Surrogate-model predictions

crystal & space group & case & method & remark & result \\
\hline
theta-Al2O3 & - & Zr at a site normally held by Al directly beside the Ag_Al substitutional defect & estimated HSE06 & shallow levels aren't counted & -1/-2 thermodynamic level (from VBM) 6.27 eV \\
Hf0.5Zr0.5O2 in hafnia's polar orthorhombic form, with Hf and Zr in alternate (001) planes & - & nearest-neighbor pair of an extra, interstitial O atom and Y substituting for Hf & ML-estimated HSE06 & - & energy lowering upon pairing, Y_Hf(-1) + O_i(-2) → Y_Hf–O_i(-3) 0.11 eV \\
LiTaO3 & R3c & Si atom at an interstitial site in the +2 charge state, rhombohedral & ML-r2SCAN & - & hopping barrier for long-range diffusion 1.32 eV \\
4H-SiC & P63mc & zirconium in place of one carbon atom beside fluorine replacing a carbon atom & ML-estimated HSE06 & - & binding energy (positive if they attract) (F_C(+2) + Zr_C(+1) → F_C–Zr_C(+3)) 1.24 eV \\
β-Ga2O3 & C2/m & complex of a single C interstitial and the Li_Ga substitutional defect at nearest-neighbour separation & ML-estimated HSE06 & shallow levels aren't counted & location of ε(+3/+2) above the valence band edge 0.72 eV \\
o-HfO2 & Pca21 & carbon in place of one oxygen atom paired with a potassium atom at an interstitial site & estimated HSE06 & - & stabilization energy of the pair in C_O(+4) + K_i(+1) → C_O–K_i(+5) -0.26 eV \\
wurtzite GaN & - & complex of a Be_i interstitial and a Ga atom at an interstitial site & ML-predicted HSE06 & - & fixed-charge binding energy (q = +2) 0.09 eV \\
monoclinic ZrO2 & - & complex of a vacancy on the Zr sublattice and Be at an interstitial site at nearest-neighbour separation & ML-estimated HSE06 & shallow levels aren't counted & transition level above valence band (+2/+1) 1.09 eV \\
fluorite CaF2 & - & Al-on-Ca substitution and substitutional Hf on the Ca site on neighbouring sites & ML-estimated HSE06 & - & reaction energy gain for Al_Ca(+1) + Hf_Ca(0) → Al_Ca–Hf_Ca(+1) 0.72 eV \\
diamond & - & C vacancy next to an extra F atom between lattice sites & ML-HSE06 & - & pair binding energy for a Fermi level at mid-gap 3.8 eV \\
rhombohedral perovskite LaAlO3 & - & Cl_O-K_i pair & ML-predicted HSE06 & - & binding energy (positive if they attract) (between neutral defects) 0 eV \\
orthorhombic YF3 & - & N atom at an interstitial site [-1] & estimated r2SCAN & - & hopping barrier for long-range diffusion 0.8 eV \\
bulk hexagonal BN & - & C_B substitution paired with a La_B substitution & ML-estimated HSE06 & shallow levels aren't counted & thermodynamic +2/+1 level above the valence band 0.41 eV \\
hafnon, HfSiO4 & - & Fe in place of one Si atom beside C replacing a Hf atom & ML-estimated HSE06 & - & binding energy with the Fermi level at the valence band's top -0.04 eV \\
garnet Y3Al5O12 & - & interstitially diffusing Be carrying total charge +2 & ML-estimated r2SCAN & - & energy barrier for diffusion (excluding formation) 0.89 eV \\
ZnO & - & Ga interstitial with charge +1, wurtzite & estimated HSE06 & - & energy barrier for diffusion (excluding formation) 0.79 eV \\
rutile GeO2 & - & W_int^+1 & ML-estimated r2SCAN & - & migration barrier 1.86 eV \\
wurtzite AlN & P63mc & Lu_Al-Si_Al pair & ML-estimated HSE06 & - & complex binding energy for total charge 0 0.47 eV \\
α-quartz SiO2 & P3221 & Zn on Si's site next to a vacancy of O & ML-HSE06 & - & binding energy (positive if they attract) (Fermi level at mid-gap) 2.29 eV \\
Si & Fd-3m & +2 state of Mn interstitial, diamond-cubic & ML-HSE06 & - & diffusion barrier 0.84 eV \\
zinc-blende InP & F-43m & nearest-neighbour pair of substitutional Se on the P site and the As-on-In substitution & ML-HSE06 & shallow levels aren't counted & position of the +2/+1 level above the VBM 0.02 eV \\
zinc-blende GaAs & F-43m & substitutional molybdenum on the gallium sublattice next to a gallium vacancy & ML-predicted HSE06 & shallow levels aren't counted & energy of the 0/-1 transition above the valence band top 0.25 eV \\
InGaAs2 & P-4m2 & interstitially diffusing Cr in the 0 charge state, ordered zinc-blende & ML-estimated HSE06 & - & migration barrier 0.48 eV \\
hexagonal La2O3 & P-3m1 & Li on La's site next to Lu on La's site & ML-estimated HSE06 & - & binding energy for all-neutral constituents 0.37 eV \\
anatase TiO2 & - & nearest-neighbor pair of nickel in place of one titanium atom and fluorine in place of one oxygen atom & ML-HSE06 & shallow levels aren't counted & +1/-1 transition level relative to the CBM (downward) 2.19 eV \\
GaP & F-43m & 0 state of Pt(i), zinc-blende & ML-predicted r2SCAN & - & migration enthalpy 0.65 eV \\
zinc-blende SiGe & F-43m & La substituting for Ge as a nearest neighbour of interstitial F, an ordered alloy & ML-HSE06 & shallow levels aren't counted & transition level above valence band (0/-1) 0.79 eV \\
MgO & Fm-3m & nearest-neighbor pair of a N interstitial and an In atom occupying a Mg site & ML-estimated HSE06 & shallow levels aren't counted & ε(+3/+2) above the valence band maximum 0.59 eV \\
bulk 2H-WS2 & - & F atom at an interstitial site beside F at a S site & ML-HSE06 & shallow levels aren't counted & thermodynamic 0/-1 level above the valence band 1.44 eV \\
zinc-blende CdTe & - & Ga_Cd-I_Te complex & ML-HSE06 & - & binding energy of the complex formed via Ga_Cd(+1) + I_Te(+1) → Ga_Cd–I_Te(+2) -0.35 eV \\
Ge & Fd-3m & Se_Ge + V_Ge complex [+2], diamond-cubic & surrogate r2SCAN & - & migration barrier 1.44 eV \\